Surrogate-model predictions.

## amorphous Sb38In14S48
ML-r2SCAN+rVV10 results
remark: a learned potential made the glass
ΔE$_{form}$: -0.26 eV per atom

## amorphous Hf–Zr–O–N (31.1 at.% Hf, 4.2 at.% Zr, 52.3 at.% O and 12.3 at.% N)
ML-r2SCAN+rVV10 results
remark: a learned potential made the glass
ΔE$_{form}$: -3.32 eV per atom

## amorphous Al36Ge36Bi28 oxide
ML-r2SCAN+rVV10 results
remark: a learned potential made the glass
ΔE$_{form}$: -2.12 eV per atom

## amorphous Te$_{15.1}$Nb$_{13.8}$Al$_{2.5}$O$_{68.6}$
ML-r2SCAN+rVV10 results
remark: a learned potential made the glass
ΔE$_{form}$: -2.07 eV per atom

## amorphous ZrYB (atomic ratio Zr:Y:B = 53:6:41)
ML-r2SCAN results
remark: a learned potential made the glass
ΔE$_{form}$: -0.31 eV per atom

## amorphous Hf37C21N22H20 at 2.905 g/cm³
ML-r2SCAN+rVV10 results
remark: a learned potential made the glass
ΔE$_{form}$: -0.85 eV per atom

## amorphous GaS (atomic ratio Ga:S = 16:84)
ML-r2SCAN+rVV10 results
remark: a learned potential made the glass
ΔE$_{form}$: -0.17 eV per atom

## amorphous B$_{22.4}$Ga$_{12.9}$Na$_{7.8}$O$_{56.9}$
ML-r2SCAN+rVV10 results
remark: a learned potential made the glass
ΔE$_{form}$: -2.31 eV per atom

## amorphous PdBH (atomic ratio Pd:B:H = 7:81:12, 2.144 g/cm3)
ML-r2SCAN+rVV10 results
remark: a learned potential made the glass
ΔE$_{form}$: 0.16 eV per atom

## amorphous BaSiSbTe (atomic ratio Ba:Si:Sb:Te = 10:12:15:63)
ML-r2SCAN+rVV10 results
remark: a learned potential made the glass
ΔE$_{form}$: -0.21 eV per atom

## amorphous Zn$_{20.3}$Ge$_{11.1}$W$_{5.8}$In$_{1.2}$O$_{61.6}$
ML-r2SCAN+rVV10 results
remark: a learned potential made the glass
ΔE$_{form}$: -1.80 eV per atom

## amorphous InSiTe (atomic ratio In:Si:Te = 10:35:55)
ML-r2SCAN+rVV10 results
remark: a learned potential made the glass
ΔE$_{form}$: -0.02 eV per atom

## amorphous BN (atomic ratio B:N = 62:38, 2.895 g/cm3)
ML-r2SCAN+rVV10 results
remark: a learned potential made the glass
ΔE$_{form}$: -0.58 eV per atom

## amorphous Ga$_{17}$Sn$_{11.3}$In$_{9.4}$O$_{62.3}$
ML-r2SCAN+rVV10 results
remark: a learned potential made the glass
ΔE$_{form}$: -1.86 eV per atom

## amorphous B$_{17.6}$Si$_{14.9}$Mg$_{5.7}$O$_{61.8}$
ML-r2SCAN+rVV10 results
remark: a learned potential made the glass
ΔE$_{form}$: -2.76 eV per atom

## amorphous In$_{18.3}$Sn$_{9.4}$Zn$_{7.3}$Mg$_{5.7}$O$_{59.3}$
ML-r2SCAN+rVV10 results
remark: a learned potential made the glass
ΔE$_{form}$: -1.87 eV per atom

## amorphous Pb68Ba32 oxide
ML-r2SCAN+rVV10 results
remark: a learned potential made the glass
ΔE$_{form}$: -1.68 eV per atom

## amorphous Al83Ni17 oxynitride with 39% N
ML-r2SCAN+rVV10 results
remark: a learned potential made the glass
ΔE$_{form}$: -2.25 eV per atom

## amorphous La$_{18.2}$Ta$_{7.5}$Si$_{6.8}$B$_{3.2}$O$_{64.3}$
ML-r2SCAN+rVV10 results
remark: a learned potential made the glass
ΔE$_{form}$: -3.41 eV per atom

## amorphous Ta72Ba16Hf12 oxide
ML-r2SCAN+rVV10 results
remark: a learned potential made the glass
ΔE$_{form}$: -3.19 eV per atom

## amorphous Ge49Sb44Te7
ML-r2SCAN+rVV10 results
remark: a learned potential made the glass
ΔE$_{form}$: 0.16 eV per atom

## amorphous N72Se19Hf9 oxide
ML-r2SCAN+rVV10 results
remark: a learned potential made the glass
ΔE$_{form}$: -1.30 eV per atom

## amorphous La–Ta–O–N (38.3 at.% La, 4.7 at.% Ta, 32.5 at.% O and 24.5 at.% N)
ML-r2SCAN+rVV10 results
remark: a learned potential made the glass
ΔE$_{form}$: -2.66 eV per atom

## amorphous Si$_{27.7}$Ge$_{5.7}$O$_{66.7}$
ML-r2SCAN+rVV10 results
remark: a learned potential made the glass
ΔE$_{form}$: -2.75 eV per atom